## Co3Ni3AsN3 (C2), (20-1) surface
ML-DFT-r2SCAN results
work function: 4.9 eV

## Ga8Cd (I4/mmm), (001) surface plane
ML-DFT-r2SCAN results
work function: 4.2 eV

## Ba4Mg4Al3Si8 (Im-3m), (211) surface
ML-DFT-r2SCAN results
work function: 3.3 eV

## La5Pd5Ag2 (C2/m), (31-1) surface plane
ML-DFT-r2SCAN results
work function: 3.0 eV

## TiNi2Ir (Cmcm), (001) surface plane
ML-DFT-r2SCAN results
work function: 4.9 eV

## Mn4AuZnN2 (P-6m2), (10-10) surface plane
ML-DFT-r2SCAN results
work function: 4.2 eV

## Fe8Pd (P3121), (10-10) surface plane
ML-DFT-r2SCAN results
work function: 4.2 eV

## NbW3 (Imma), (112) surface plane
ML-DFT-r2SCAN results
work function: 4.7 eV

## Ni2Tl (I4/mcm), (332) surface
ML-DFT-r2SCAN results
work function: 4.1 eV

## BaSnP (P4/nmm), (100) surface plane
ML-r2SCAN+rVV10 results
work function: 3.3 eV

## HfTiW2C4 (P-3m1), (10-12) surface plane
ML-DFT-r2SCAN results
work function: 4.1 eV

## UNi4Al (F-43m), (100) surface plane
ML-DFT-r2SCAN results
work function: 4.1 eV